A machine-learned model estimated all of the following values to approximate the stated functional; they are not calculations or measurements. Some random noise has been added.

For reference, the surrogate HSE06 pair binding energy (neutral pair from neutral constituents, positive if bound) for the complex formed by a W-for-Si substitution and a Sn-for-Si substitution (W_Si–Sn_Si) in zinc-blende Si0.5Ge0.5 (ordered alloy) is 0.55 eV.
In the surrogate HSE06 description of the In–Be complex (In_Si–Be_Si) in Si (silicon), the binding energy (positive if they attract) (between neutral defects) is about 0.8 eV.
If you need the complex binding energy (neutral defects, > 0 is attractive) for Br on a lattice site next to S on a lattice site in Si-I, surrogate HSE06 gives 2.6 eV.
The surrogate HSE06 functional places the trap binding energy (last interstitial only, all species neutral, positive if trapped) for a single Cu interstitial bound to a vacancy with four Te on neighbouring lattice sites in α-Ge at 1.5 eV.
The surrogate HSE06 Eb (neutral pair from neutral constituents, energy released on pairing) for Mn on Ge's site next to interstitial Hf in zinc-blende SiGe (F-43m, an ordered alloy) is 2.30 eV.
Note that the surrogate HSE06 association energy (> 0 is attractive) for neutral defects for Na on Ge's site next to interstitial W in diamond-cubic Ge (Fd-3m) is 2.4 eV.
For a system consisting of the Ga4V cluster in Si, the surrogate HSE06 total neutral-cluster binding energy is 5.6 eV.
The binding energy (positive if they attract) (between neutral defects) obtained with surrogate HSE06 for the silicon-sulfur pair (Si_Ge–S_Ge) in diamond-cubic germanium (Fd-3m) is 0.3 eV.
If surrogate HSE06 is used for the Pd-Cu pair (Pd_i–Cu_i) in zinc-blende SiGe (ordered alloy), the resulting E_bind for neutral pair from neutral constituents (positive means attraction) is 0.26 eV.
For the interstitial-to-cluster binding energy for α-germanium containing interstitial Hf attached to a single SbV defect (remark: all defects neutral), the surrogate HSE06 value is 3.1 eV.
With exchange and correlation described by surrogate HSE06, the E_bind for neutral defects (energy released on pairing) for H on Ge's site next to interstitial Pt in diamond-cubic Ge (Fd-3m) is 3.3 eV.
